Q: What does ML-r2SCAN, quasi-harmonic to first order give for intermetallic YCa [No. 225]?
A: The direction-averaged linear expansion coefficient α_L(300 K) computed with the r2SCAN functional is 13.7 10⁻⁶/K.

Task: estimate the ML-r2SCAN result for intermetallic MoRu₇ [No. 187].
Answer: direction-averaged coefficient of linear thermal expansion (CLTE) at 300 K 6.3 10⁻⁶/K

Q: What does ML-r2SCAN, quasi-harmonic to first order give for Cs2Sm3Mo6Rh6C10 [I4/mmm]?
A: The direction-averaged linear expansion coefficient α_L(300 K) computed with the r2SCAN functional is 7.3 10⁻⁶/K.

Task: estimate the ML-r2SCAN result for FeCr7 [Pbcm].
Answer: direction-averaged coefficient of linear thermal expansion (CLTE) at 300 K 11.8 10⁻⁶/K

Q: What does ML-r2SCAN+rVV10, quasi-harmonic to first order give for Ir2OsTe8 [P-1]?
A: The direction-averaged linear expansion coefficient α_L(300 K) computed with the r2SCAN functional is 8.0 10⁻⁶/K.

Q: What does ML-r2SCAN, quasi-harmonic to first order give for C14H12O2Se [C2/c]?
A: The direction-averaged linear expansion coefficient α_L(300 K) computed with the r2SCAN functional is 22.1 10⁻⁶/K.

Task: estimate the ML-r2SCAN, quasi-harmonic to first order result for silver lanthanum oxide (AgLaO₂) [No. 166].
Answer: direction-averaged linear expansion coefficient α_L(300 K) computed with the r2SCAN functional 2.9 10⁻⁶/K

Q: What does ML-r2SCAN, quasi-harmonic to first order give for intermetallic Y₃Pd₁₅Bi₂ [No. 123]?
A: The direction-averaged linear expansion coefficient α_L(300 K) computed with the r2SCAN functional is 13.2 10⁻⁶/K.